# Properties predicted by machine learning

Crystal	Space group	System	Method	Remark	Result
YAg3Sc2Se6	C2/m	neutral Se vacancy, Se-rich	ML-r²SCAN+rVV10	-	defect formation enthalpy ΔHf 2.62 eV
a-Al53B47 (at.%, density 2.836 g/cm³)	-	-	ML-r²SCAN+rVV10	a learned potential made the glass	formation energy relative to the pure elements 0.22 eV per atom
YZn12/4H-SiC(000-1) stack	-	-	ML-r²SCAN with HSE06 band edges	this method failed a lab check	electron barrier height 2.61 eV
TiRb3H7(110) surface	P4/mbm, No. 127	from the bulk band edges	ML-r2SCAN	-	valence band maximum below the vacuum level 3.58 eV
Ni4CuBe8	P4/mmm	-	ML-r2SCAN	-	ΔEf -0.32 eV per atom
Al2La6MnSr	P42/n, No. 86	-	ML-r2SCAN	-	compression modulus 31.1 GPa
PbAs2Se4(40-1) surface	C2/m, No. 12	-	ML-r²SCAN+rVV10	-	surface energy per unit area 0.26 J/m^2
Rh	Fm-3m, No. 225	Ge at infinite dilution	ML-r2SCAN	-	dissolution energy from the elemental solute -0.80 eV
stack of two RbSnP2Se6 monolayers	-	-	ML-r²SCAN+rVV10	this method failed a lab check	work of adhesion 0.249 J/m^2
GaBr2F	P4/n	-	ML-r²SCAN+rVV10	-	predicted band gap 3.56 eV
Zn18Al12Hf5	P1, No. 1	-	ML-r²SCAN+rVV10	-	ΔEf -0.22 eV per atom
amorphous Nb52Sc28Al20 oxynitride with 37% N	-	-	ML-r²SCAN+rVV10	a learned potential made the glass	formation energy relative to the pure elements -2.51 eV per atom
GaScO3	Pnma, No. 62	-	ML-HSE06	-	ΔEf -2.80 eV per atom
Pt3Sn(111)/1L MoSe2 junction	-	-	ML-r²SCAN+rVV10 with HSE06 band edges	this method failed a lab check	electron barrier height 0.82 eV
CuMgHo(11-21) surface	P-62m, No. 189	-	ML-r2SCAN	-	DFT-r2SCAN adsorption energy of atomic fluorine -3.15 eV
HfAsO4F	C2/m, No. 12	-	ML-HSE06	-	predicted band gap 6.66 eV